Rough figures, taken from calculations and perturbed at random

Q: What does approximate DFT-HSE06 give for the F<sub>O</sub>-Ti<sub>Hf</sub> complex in polar orthorhombic HfO<sub>2</sub> (space group Pca2<sub>1</sub>)?
A: The binding energy (positive if they attract) (Fermi level at mid-gap) is 0.1 eV.

Task: estimate the approximate DFT-HSE06 result for vacancy-mediated Ga diffusion on the Ge sublattice in rutile GeO<sub>2</sub> (net charge -5) (remark: The guest and the vacancy have formal charges of one sign, so they may repel, and be kept together only by the definition).
Answer: migration barrier (along [1 -1 0]) 2.62 eV

Task: estimate the approximate DFT-HSE06 result for the Mo<sub>In</sub>-Si<sub>In</sub> complex in c-In<sub>2</sub>O<sub>3</sub>.
Answer: binding energy (positive if they attract) (Mo_In(+3) + Si_In(+1) → Mo_In–Si_In(+4)) -0.2 eV

Task: estimate the approximate DFT-r2SCAN result for Ru<sub>i</sub> migration in θ-Al<sub>2</sub>O<sub>3</sub> (singly positive, unpaired electrons: 1).
Answer: migration barrier (along [0 1 0]) 0.22 eV